Estimates, from a fitted model

Columns: ML-estimated Debye temperature [K]; ML-estimated highest phonon frequency [cm⁻¹]; ML-estimated formation enthalpy [eV/atom]
HfSbS, 290, 302, -1.17
Co₀.₈₈Mn₀.₁₂, 450, 283, -0.04
Fe₈I, 320, 320, -0.01
TmCoAsSe, 270, 264, -1.11
IrNi₇, 420, 285, -0.01
Ta₄Pd₃Ge₁₆, 350, 257, -0.24
ErSi₃, 410, 385, -0.42
NaAg3Ru4O12, 410, 667, -0.95
Ni₀.₈₂Mn₂.₁₈Sn, 300, 248, -0.17
RbZrFeAgTe₄, 140, 226, -0.70
Lu₄MgRe, 200, 241, -0.17
Al₁.₇Co₀.₃, 520, 421, -0.26
CuH₂, 410, 1763, 0.13
Zr0.96Ca0.04N, 580, 531, -1.92
La₆HgSb₁₅, 210, 164, -0.79
Sr₂MgBi₃As₅, 180, 262, -0.52
GeW, 400, 286, -0.01
Ba₀.₄₂Ni₄Sb₁₀.₅Sn₁.₅, 250, 222, -0.24
Sc₆RuLa₂, 240, 240, -0.23
Ca₀.₈Sr₀.₂Pd₃P (Pnma), 240, 342, -0.85
Nb₁.₅₁Os₀.₄₉ (P4/mmm), 380, 289, -0.26
Nd₀.₇₇Gd₀.₂₃, 160, 120, -0.06
Bi0.48PdPb1.52, 160, 147, -0.27
GaPrAu, 220, 178, -0.78